Output of a DFT surrogate for materials that may not exist (not simulated directly).

When a dilute Si solute in Cu [Fm-3m] is calculated with ML-r2SCAN meta-GGA, the heat of solution from its element is -0.22 eV.
When the (01-18) surface of CaTl6In3Bi5Se16 [R-3m] is calculated with ML-r²SCAN+D3, the ionization potential is 4.91 eV.
We ran ML-r2SCAN meta-GGA on As2 Li1 Y1 Zn1 [P3m1, no. 156] and found that its static dielectric constant is 21.2.
We ran ML-r²SCAN+rVV10 with HSE06 band edges on CuZn (110) in contact with SnO2 (110) (rutile type) and found that its electron barrier is -0.21 eV.
When 93SnO2·7Ga2O3 glass is calculated with ML-r²SCAN+rVV10 (remark: a learned potential made the glass), the density is 6.46 g/cm³.
We ran ML-r²SCAN+rVV10 with HSE06 band edges on triclinic Ca2V2O7 (001) with an orthorhombic Si2N2O (110) overlayer and found that its valence offset (film less substrate) is 1.36 eV.
We ran an ML model of the study of a defect (r²SCAN, against HSE06's band edges) on W_Al in Al3 N4 Y1 [Cm, no. 8] (remark: further charges may be stable) and found that its defect's formation energy in mid-gap, under the growth that favours it is 1.46 eV.
We ran ML-r²SCAN+rVV10 on amorphous Sb35Ge10Te55 (remark: a learned potential made the glass) and found that its density is 5.79 g/cm³.
We ran ML-r2SCAN meta-GGA on the (01-13) In2 Ni1 Rh3 Sr1 Zn2 surface [P-3m1, no. 164] and found that its surface energy is 1.18 J/m².
We ran ML-r2SCAN meta-GGA on Ga2 Se1 Si1 [I-42d, no. 122] and found that its hole mass is 0.50 m_e.
When Co1 Ni5 Pt1 Te2 [I4mm, no. 107] is calculated with ML-r2SCAN meta-GGA, the formation energy is -0.04 eV per atom.
When R-3 BiI3(0001) on Fdd2 Sr3P4(010) is calculated with ML-r²SCAN+rVV10 with HSE06 band edges, the valence offset (film less substrate) is -1.84 eV.
When the (101) Ag2 Cd1 Ge1 S2 Te2 surface [C2, no. 5] is calculated with ML-r²SCAN+rVV10, the ionization potential is 5.54 eV.
We ran ML-r2SCAN meta-GGA on IrGa/Ge (111) and found that its interface energy is 0.51 J/m².
We ran ML-RPBE on the (110) Al1 Ge1 Ir2 surface [Fm-3m, no. 225] and found that its adsorption energy of H by RPBE is -0.26 eV.
When Ag3 Au1 Hg1 Mn8 [C2/m, no. 12] is calculated with ML-r2SCAN meta-GGA, the formation energy is -0.02 eV per atom.
When the interface of GaAs1−xSbx (x = 0.5) with In0.5Al0.3125Ga0.1875As0.8125P0.1875, strained to GaSb (001) is calculated with ML-HSE06 + spin-orbit coupling (remark: this method failed a lab check), the electron barrier from the first layer into the second is 0.03 eV.
When the (100) Ca6 N1 P2 surface [P2_1/c, no. 14] is calculated with ML-r2SCAN meta-GGA, the work function is 2.68 eV.
We ran ML-r²SCAN with HSE06 band edges on As vacancy in GaAsO4 [I41/amd] (remark: further charges may be stable) and found that its transition level above valence band (0/-1) is 2.85 eV.
When Zr4Al5C7 [P63/mmc] is calculated with ML-r²SCAN+rVV10, the formation energy is -0.66 eV per atom.
When 21.2In2O3·41.2SiO2·37.6ZnO glass is calculated with ML-r2SCAN meta-GGA (remark: a learned potential made the glass), the static dielectric constant is 10.5.
We ran ML-r2SCAN meta-GGA on the (310) O3 P2 Rb6 S4 Te1 surface [Cm, no. 8] and found that its surface energy is 0.20 J/m².
We ran ML-r²SCAN+rVV10 on the (10-17) surface of MgBi2S4 [R-3m] and found that its ionization potential is 5.47 eV.
We ran ML-DFT (PBEsol) on C1 Ga1 Ge1 Sc3 Ti3 [Cmmm, no. 65] and found that its bulk modulus is 110 GPa.